Estimated by a model fitted to DFT

PbI$_2$(0001) [P6$_3$mc] [4H polytype] covered by La$_2$O$_2$Se(0001) [P-3m1] by surrogate r2SCAN+rVV10 => work of separation per unit area 0.22 J/m^2